Output of a DFT surrogate for real and hypothetical materials (not calculations):

Calculations on LaSbS3 in P21/c with ML-r²SCAN yield an electronic permittivity by r2SCAN of 7.02.

Calculations on Ag2ZnGeTeSe3 in P1 with ML-r²SCAN yield an electronic permittivity by r2SCAN of 9.1.

With ML-r²SCAN+U and HSE06, we obtain for B3OF5 in C2/m an electronic permittivity of 1.95.

With ML-r²SCAN, we obtain for LiAlSe2 in I4/mcm an electronic permittivity by r2SCAN of 4.99.